A fitted model's guesses for possibly hypothetical materials (not first-principles results).

Crystal, Symmetry, System, Theory, Remark, Result
Ti3Mo on amorphous HfSiO4 with 2 O/nm² between them, -, -, ML-r²SCAN, a learned potential made the glass, work of separation W_sep without relaxation 2.6 J m⁻²
amorphous B54La30Si16 oxide, -, -, ML-r²SCAN, a learned potential made the glass, zero-frequency dielectric constant 10
melt-quenched amorphous Co55Zr16B15Ni14, -, -, ML-r²SCAN, a learned potential made the glass; the modulus is about 15% above a fully relaxed glass's, Young modulus 147 GPa
Ca2V3O8, P-1, "(010) surface, from the bulk band edges", ML-r2SCAN+U, -, VBM depth below vacuum 4.9 eV
Ba2Sr3Ca3Mg2, P2/m, -, ML-r²SCAN, -, ΔH_f 0.0 eV per atom
Pt3Sn(111) bonded to CaF2(110), -, -, ML-r2SCAN+rVV10 with HSE06 band edges, -, φ_Bn 4.9 eV
Y5Rh4Au, P4/mmm, -, ML-r²SCAN, -, predicted energy gap 0.0 eV
film of a-La0.7Ba0.3O1.16N0.13 on ML MoS2, -, -, ML-r2SCAN with hybrid band edges, a learned potential made the glass; this method failed a lab check, CBO (La0.7Ba0.3O1.16N0.13 minus MoS2) 2.6 eV